Pt2Ge on top of diamond (100)
functional: ML-r²SCAN
specific interfacial energy: 4.0 J/m2

HfSi on α-Ga2O3(0001)
functional: ML-r²SCAN
specific interfacial energy: -2.9 J/m2

AuGa on top of c-BN (110)
functional: ML-r²SCAN
specific interfacial energy: 3.6 J/m2

VNi2 on top of CdZnTe2 (110)
functional: ML-r²SCAN
specific interfacial energy: 1.2 J/m2

Pd2As on GaSb(001)
functional: ML-r²SCAN
specific interfacial energy: 0.2 J/m2

AuCu on top of α-Ga2O3 (0001)
functional: ML-r²SCAN
specific interfacial energy: 1.5 J/m2

Nb3Au on top of AlGaN2 (0001)
functional: ML-r²SCAN
specific interfacial energy: 0.7 J/m2

Cr on top of AlN (0001)
functional: ML-r²SCAN
specific interfacial energy: 3.2 J/m2

YSb on InP(001)
functional: ML-r²SCAN
specific interfacial energy: -0.1 J/m2

TaSi2 on top of 6H-SiC (000-1)
functional: ML-r²SCAN
specific interfacial energy: 2.6 J/m2

ErPt3 on top of c-BN (110)
functional: ML-r²SCAN
specific interfacial energy: 3.5 J/m2

Ru2Si on top of GaAs (100)
functional: ML-r²SCAN
specific interfacial energy: 1.1 J/m2

Nb6C5 on top of SiGe (100)
functional: ML-r²SCAN
specific interfacial energy: 1.2 J/m2

Y2In on top of SiGe (110)
functional: ML-r²SCAN
specific interfacial energy: -0.8 J/m2

Er5Si3 on GaP(001)
functional: ML-r²SCAN
specific interfacial energy: -0.8 J/m2

PdBi2 on top of 4H-SiC (0001)
functional: ML-r²SCAN
specific interfacial energy: 1.4 J/m2